Surrogate-model predictions

Formula & Symmetry & System & Theory & Result \\
\hline
wurtzite aluminium nitride & P63mc, no. 186 & pair made of substitutional Ga on the Al site and interstitial vanadium & estimated HSE06 hybrid DFT & association energy (energy cost of separating the pair) for Ga_Al^{×} + vanadium_i^{•••} -> (Ga_Al-vanadium_i)^{•••} 0.07 eV \\
sinoite (Si2N2O) & - & K_i-N_i complex & ML-HSE06 & binding energy (Fermi level at mid-gap) 1.73 eV \\
bixbyite In2O3 & - & As atom occupying an O site next to Si substituting for In & ML-HSE06 & neutral complex dissociation energy 1.99 eV \\
α-Al2O3 & - & complex of the Li-on-Al substitution and a vacancy left by a missing O atom at nearest-neighbour separation & ML-predicted HSE06 & binding energy associated with Li_Al(-1) + v_O(+2) → Li_Al–v_O(+1) 1.91 eV \\
alpha-quartz SiO2 & P3221 & Ga on Si's site next to interstitial vanadium (V, which isn't a vacancy) & surrogate HSE06 & binding energy (Ga$_\text{Si}^{1-}$ + vanadium$_\text{i}^{2+}$ ⇌ (Ga$_\text{Si}$–vanadium$_\text{i}$)$^{1+}$, energy released on pairing) 2.84 eV \\
wurtzite GaN & - & Cd_Ga-N_i complex & estimated HSE06 & reaction energy gain for Cd_Ga(0) + N_i(+2) → Cd_Ga–N_i(+2) 1.79 eV \\
bulk 2H-MoS2 & - & Ga substituting for Mo next to I at a S site & ML-estimated HSE06 & binding energy with the Fermi level at the conduction band's bottom 1.56 eV \\
zinc-blende GaAs & - & nearest-neighbour configuration of one Co atom in an interstitial position and the Be_i defect & surrogate HSE06 & energy lowering upon pairing, Be_i(+2) + Co_i(+1) → Be_i–Co_i(+3) -0.58 eV \\
wurtzite ZnO & P63mc & nearest-neighbour configuration of one K atom in an interstitial position and the Mg-on-Zn substitution & ML-HSE06 & Fermi-level-dependent binding energy at mid-gap 0.05 eV \\
silicon & - & first-neighbour pair formed by a single Cl interstitial and the O interstitial & estimated HSE06 & Fermi-level-dependent binding energy at mid-gap 0.72 eV \\
4H-SiC & - & one O atom in place of a host C atom paired with substitutional F on the C site at nearest-neighbour distance & estimated HSE06 & complex binding energy, F_C(+1) + O_C(+1) → F_C–O_C(+2) 0.57 eV \\
rutile SnO2 & P42/mnm & one I atom in place of a host O atom and a single Al atom replacing Sn side by side & ML-HSE06 & charge-neutral pair binding energy 3.33 eV \\